Properties predicted by machine learning for real and hypothetical materials (not first-principles results)

Q: What does an ML model of a learned potential give for amorphous Ge24Sb13Si15Se27Te21?
A: The ρ_mass is 4.56 g/cc.

Q: What does an ML model of a learned potential give for a-Sn5As14Te7Se74 (at.%)?
A: The ρ_mass is 4.38 g/cc.

Task: estimate the ML model of a learned potential result for a-Ge33Si12S55 (at.%).
Answer: ρ_mass 2.84 g/cc

Task: estimate the ML model of a learned potential result for amorphous La50Al40Sb10 oxide.
Answer: ρ_mass 4.94 g/cc